Surrogate-model predictions

[ML-predicted r2SCAN+rVV10] orthorhombic ZrPtGe (100) on a cubic MgAl2O4 (100) substrate (remark: this method failed a lab check: work of separation): interface separation energy = 2.71 J/m2
[ML-predicted r2SCAN+rVV10] cubic CoSi2 (111) on a bcc Li (111) substrate: interface separation energy = 2.4 J/m2
[ML-predicted r2SCAN+rVV10] rhombohedral Bi3Se4 (0001) on a L12 CuAu3 (111) substrate: interface separation energy = 0.74 J/m2
[ML-predicted r2SCAN+rVV10] CsCl-type ThTe (111) on a β-Lu2Si2O7 (110) substrate (remark: this method failed a lab check: work of separation): interface separation energy = 1.5 J/m2
[ML-predicted r2SCAN+rVV10] TaN (11-20) [P-6m2] on an orthorhombic BaI2 (001) substrate (remark: this method failed a lab check: work of separation): interface separation energy = 0.94 J/m2
[ML-predicted r2SCAN+rVV10] P63/mmc CuS(0001) on P63/mmc Na3P(10-10) (remark: this method failed a lab check: work of separation): interface separation energy = 0.84 J/m2
[ML-predicted r2SCAN+rVV10] La (001) on a WSi2 (110) substrate (remark: this method has passed no lab check, and failed one on pairs that react): work of interfacial separation per unit area = 2.71 J/m2
[ML-predicted r2SCAN+rVV10] tetragonal Nb5Te4 (110) on a perovskite GdGaO3 (001) substrate (remark: this method failed a lab check: work of separation): interface separation energy = 0.97 J/m2
[ML-predicted r2SCAN+rVV10] rhombohedral Y2C (10-14) on a L12 NbRh3 (110) substrate: interface separation energy = 3.96 J/m2
[ML-predicted r2SCAN+rVV10] fcc Rh (110) on an orthorhombic Hf3AlN (001) substrate: interface separation energy = 5.18 J/m2
[ML-predicted r2SCAN+rVV10] hexagonal NbAu2 (10-10) on a CsCl-type YbIn (111) substrate: interface separation energy = 3.17 J/m2
[ML-predicted r2SCAN+rVV10] cubic ZrRu (100) on an orthorhombic ScGe2 (021) substrate: interface separation energy = 4.03 J/m2
[ML-predicted r2SCAN+rVV10] anti-ThCr2Si2-type Gd2BiO2 (101) on a cubic Cs2PtCl6 (110) substrate (remark: this method failed a lab check: work of separation): interface separation energy = 1.08 J/m2
[ML-predicted r2SCAN+rVV10] R-3m NaInSe2(11-20) on Fm-3m SrF2(110): interface separation energy = 0.65 J/m2
[ML-predicted r2SCAN+rVV10] tetragonal YSi2 (001) on an antifluorite Ir2P (100) substrate: interface separation energy = 6.89 J/m2
[ML-predicted r2SCAN+rVV10] Fm-3m NiSi2(110) on P4/mmm TiAl(001): interface separation energy = 4.12 J/m2
[ML-predicted r2SCAN+rVV10] bcc Na (100) on an orthorhombic PtGe (001) substrate: interface separation energy = 1.52 J/m2
[ML-predicted r2SCAN+rVV10] α-MoGe2 (001) on an orthorhombic BaCO3 (001) substrate (remark: this method failed a lab check: work of separation): interface separation energy = 0.73 J/m2
[ML-predicted r2SCAN+rVV10] orthorhombic CaSO4 (001) on a cubic Cs2SnCl6 (111) substrate: interface separation energy = 0.24 J/m2
[ML-predicted r2SCAN+rVV10] B2 HoRh (110) on an orthorhombic Ca2Ge (001) substrate (remark: this method failed a lab check: work of separation): interface separation energy = 1.47 J/m2
[ML-predicted r2SCAN+rVV10] P42/mnm ZnF2(100) on R-3c InF3(01-12): interface separation energy = 0.95 J/m2
[ML-predicted r2SCAN+rVV10] hexagonal Ru (10-11) on a half-Heusler NdPdBi (110) substrate (remark: this method failed a lab check: work of separation): interface separation energy = 3.11 J/m2
[ML-predicted r2SCAN+rVV10] hexagonal Nb2GaC (0001) on a cubic SrZrO3 (100) substrate (remark: this method failed a lab check: work of separation): interface separation energy = 1.82 J/m2
[ML-predicted r2SCAN+rVV10] Fm-3m TiN(100) on Fm-3m Xe(110) (remark: this method failed a lab check: work of separation): interface separation energy = 0.22 J/m2
[ML-predicted r2SCAN+rVV10] orthorhombic Ta5B6 (111) on an antiperovskite Ti3AlN (100) substrate: interface separation energy = 3.47 J/m2
[ML-predicted r2SCAN+rVV10] I4/mmm Y2BiO2(101) on Pm-3m ErMg(100): interface separation energy = 2.14 J/m2
[ML-predicted r2SCAN+rVV10] α-MoGe2 (100) on a cubic TaC (100) substrate: interface separation energy = 1.72 J/m2
[ML-predicted r2SCAN+rVV10] F-43m SiGe(110) on P-3m1 La2O2Se(01-11): interface separation energy = 1.09 J/m2
[ML-predicted r2SCAN+rVV10] fluorite-type NiSi2 (111) on a tetragonal YSi2 (001) substrate: interface separation energy = 1.65 J/m2
[ML-predicted r2SCAN+rVV10] cubic ScB12 (110) on an orthorhombic MgTe2O5 (001) substrate (remark: this method failed a lab check: work of separation): interface separation energy = 1.49 J/m2
[ML-predicted r2SCAN+rVV10] orthorhombic ZrSi (010) on a rhombohedral TlBiS2 (10-14) substrate (remark: this method failed a lab check: work of separation): interface separation energy = 1.02 J/m2
[ML-predicted r2SCAN+rVV10] cubic FeNi3 (110) on a tetragonal CuInS2 (101) substrate (remark: this method failed a lab check: work of separation): interface separation energy = 2.52 J/m2